Predictions of a model fitted to DFT for known or invented materials (not calculations):

* ZnBa$_2$Si in P2$_1$/m: ML-r²SCAN absorptive part of the interband relative permittivity at 0.5 eV 22